triclinic NaLa3In2GeSe10 (P-1); ML-r2SCAN+rVV10; Poisson coefficient 0.29
tetragonal Y4P3Ga (P4/mmm); ML-r2SCAN; Poisson coefficient 0.23
rhombohedral Sr9Y2Pd4 (R-3); ML-r2SCAN; Poisson coefficient 0.30
monoclinic CsCu2BrCl2 (P21/m); ML-r2SCAN+rVV10; Poisson coefficient 0.34
Pd6GaGe (P4/mmm); ML-r2SCAN; Poisson coefficient 0.38
monoclinic CaCu2TiO4 (P2/c); ML-r2SCAN; Poisson coefficient 0.35
tetragonal Ca5Cu2Tl (I4/mcm); ML-r2SCAN; Poisson coefficient 0.28
monoclinic Y6GeTe5 (C2/m); ML-r2SCAN+rVV10; Poisson coefficient 0.26
TcPtIn (P-6m2); ML-r2SCAN; Poisson coefficient 0.35
orthorhombic Sc4Zn3Y (Imm2); ML-r2SCAN; Poisson coefficient 0.25
tetragonal ZrNiAg (P4/nmm); ML-r2SCAN; Poisson coefficient 0.33
Ta2VCr3 (P4/mmm); ML-r2SCAN; Poisson coefficient 0.33
orthorhombic SrP (Pbca); ML-r2SCAN+rVV10; Poisson coefficient 0.26
trigonal Y3CoO6 (P31); ML-r2SCAN; Poisson coefficient 0.31
tetragonal Sr2Cu4ZnGe3 (P-4m2); ML-r2SCAN; Poisson coefficient 0.29
hexagonal Mg2Sc2Al2IrPd (P63/mmc); ML-r2SCAN; Poisson coefficient 0.29
monoclinic Ce2CoSe4 (Pc); ML-r2SCAN+rVV10; Poisson coefficient 0.28
tetragonal CaOs2Si2 (I4/mmm); ML-r2SCAN; Poisson coefficient 0.27
BaZnGe (P63/mmc); ML-r2SCAN; Poisson coefficient 0.21
tetragonal Ag4Mn3F10 (I4/mmm); ML-r2SCAN; Poisson coefficient 0.40
monoclinic Rh2AgPt2Al2 (C2/m); ML-r2SCAN; Poisson coefficient 0.35
triclinic Ba5Nb6P3H4S20 (P1); ML-r2SCAN+rVV10; Poisson coefficient 0.29
tetragonal NbRh5 (I4/mmm); ML-r2SCAN; Poisson coefficient 0.27
LaFeTe (Fmmm); ML-r2SCAN+rVV10; Poisson coefficient 0.29
cubic Cu4InSn (F-43m); ML-r2SCAN; Poisson coefficient 0.34
triclinic CaMn2(P2O7)2 (P-1); ML-r2SCAN+U; Poisson coefficient 0.27
monoclinic KGaS2 (C2/c); ML-r2SCAN+rVV10; Poisson coefficient 0.28
tetragonal HfVPt6 (P4/mmm); ML-r2SCAN; Poisson coefficient 0.30
Sr2MnRuO6 (I4/m); ML-r2SCAN+U; Poisson coefficient 0.29
Fr2Bi2MnS5 (Pnma); ML-r2SCAN+rVV10; Poisson coefficient 0.26
hexagonal Ni5AlGe3 (P63/mcm); ML-r2SCAN; Poisson coefficient 0.35
orthorhombic V2Ag3Pt3 (Pmmm); ML-r2SCAN; Poisson coefficient 0.33